Q: What does ML-r²SCAN+rVV10 give for two-layer Li₂CrSe₄ (remark: this method failed a lab check)?
A: The W_sep is 0.30 J m-2.

Q: What does ML-HSE06 hybrid DFT give for La₅Bi₃Al₈O₂₄ (space group R3)?
A: The predicted VBM–CBM gap is 4.6 eV.

Q: What does ML-r2SCAN meta-GGA give for the palladium–ruthenium anti-site defect pair in RuPd₃ (space group P6₃/mmc) (charge: 0)?
A: The energy required to interchange two atoms on nearby lattice sites is 0.0 eV.

Q: What does ML-r²SCAN with hybrid band edges give for 4H-SiC with a Zr₀.₈Lu₀.₂O₁.₉ overlayer (remark: a learned potential made the glass; this method failed a lab check)?
A: The ΔEc (barrier for electrons) is 0.3 eV.